Machine-learning estimates, not calculations

When GaO$_2$H(100) on a PbCl$_2$(101) substrate is calculated with ML-predicted r²SCAN+rVV10, the work of separation is 0.4 J/m².

When YNiBi(100) on a Li$_3$Sb(100) substrate is calculated with ML-predicted r²SCAN+rVV10, the work of separation is 1.6 J/m².